Neural-network predictions for real and hypothetical materials (not simulated directly):

We ran ML-RPBE on SmPd3Ge(310) (space group P4mm) and found that its E_ads of CO (RPBE) is -1.02 eV.
When the (112) surface of CaLa2Sb2 (space group I4/mmm) is calculated with an ML model of the study of adsorption in HSE06 (starting from r2SCAN's structures), the adsorption energy E_ads of H at the HSE06 level is -0.99 eV.
When Sn3Pt(011) (space group Pmmm) is calculated with ML-DFT-r2SCAN, the ΔE_ads(NH3) at the r²SCAN level is -0.67 eV.
When the (20-1) surface of Nb3CoTe2Se (space group C2/c) is calculated with an ML model of the study of adsorption in HSE06 (starting from r2SCAN's structures), the adsorption energy E_ads of N at the HSE06 level is 0.15 eV.
We ran ML-DFT-r2SCAN on normal spinel ZnV2O4(100) and found that its DFT-r2SCAN adsorption energy of atomic hydrogen is -0.37 eV.
We ran ML-RPBE on CeNiSn(11-21) (space group P-62m) and found that its adsorption energy of atomic hydrogen at the GGA-RPBE level is -0.66 eV.
When Ir2O3(01-12) (space group R-3c) is calculated with ML-RPBE, the adsorption energy of atomic nitrogen at the GGA-RPBE level is 0.49 eV.
We ran ML-RPBE on Pb7C2(001) (space group P-1) and found that its adsorption energy of atomic carbon at the GGA-RPBE level is 4.49 eV.
We ran an ML model of the study of adsorption in HSE06+D4 (starting from r2SCAN+rVV10's structures) on Ni3Sb4(201) (space group Cmmm) and found that its O adsorption energy (HSE06+D4) is 1.30 eV.
We ran ML-DFT-r2SCAN on the (10-14) surface of SrUN2 (space group R-3m) and found that its DFT-r2SCAN adsorption energy of atomic hydrogen is -0.45 eV.
We ran ML-DFT-r2SCAN on TiCu4Ni8Sn3(010) (space group P2/c) and found that its DFT-r2SCAN adsorption energy of atomic oxygen is -0.45 eV.
When the (111) surface of La7YAl8O24 (space group Pm-3m) is calculated with an ML model of the study of adsorption in HSE06 (starting from r2SCAN+rVV10's structures), the adsorption energy E_ads of O at the HSE06 level is 1.97 eV.